Surrogate-model predictions

1. Fd-3m Fe3O4(100) on Fd-3m ZnAl2O4(100): surrogate r²SCAN+rVV10 (remark: this method failed a lab check: work of separation) interfacial work of separation 2.34 J/m2
2. TiN(100) [Fm3̄m] covered by Hf₂S(101̄2) [P6₃/mmc]: surrogate r²SCAN+rVV10 interfacial work of separation 2.19 J/m2
3. ZrSi₂(010) [Cmcm] covered by ScS(100) [Fm3̄m]: surrogate r²SCAN+rVV10 interfacial work of separation 2.98 J/m2
4. LiGa(100) [Fd3̄m] covered by TaP(001) [I4₁md]: surrogate r²SCAN+rVV10 interfacial work of separation 3.21 J/m2
5. TmAu(110) [Pm3̄m] covered by YSi₂(112̄0) [P6/mmm]: surrogate r²SCAN+rVV10 interfacial work of separation 1.99 J/m2
6. R32 Ni3S2(10-11) on P4/nmm PrOCl(001): surrogate r²SCAN+rVV10 (remark: this method failed a lab check: work of separation) interfacial work of separation 0.72 J/m2
7. W₂C(010) [Pbcn] covered by V₆Si₅(010) [Ibam]: surrogate r²SCAN+rVV10 interfacial work of separation 4.8 J/m2
8. P21/m MoTe2(001) on P-3m1 Ge2As2Te5(0001): surrogate r²SCAN+rVV10 (remark: this method failed a lab check: work of separation) interfacial work of separation 0.3 J/m2
9. I4/mmm MoSi2(001) on P63/mmc MnTe(10-10): surrogate r²SCAN+rVV10 (remark: this method failed a lab check: work of separation) interfacial work of separation 0.94 J/m2
10. film of Pd(001) on Re-terminated ReB₂(0001): surrogate r²SCAN+rVV10 (remark: this method has passed no lab check, and failed one on pairs that react) interfacial work of separation 4.56 J/m2
11. Th₃P₄(110) [I4̄3d] covered by InP(110) [F4̄3m]: surrogate r²SCAN+rVV10 interfacial work of separation 1.3 J/m2
12. YNi₂(100) [Fd3̄m] covered by TiC(100) [Fm3̄m]: surrogate r²SCAN+rVV10 interfacial work of separation 3.12 J/m2